CdPtO3 [Pnma], F_O defect, in the growth that favours it most
functional: ML-r2SCAN with HSE06 band edges
remark: further charges may be stable
energy of formation for net charge +1 with the electron chemical potential at the VBM: -0.13 eV

Mn2Zn4GaAg [I4/mmm]
functional: ML-r²SCAN
lowest volume plasmon energy Ep: 13.2 eV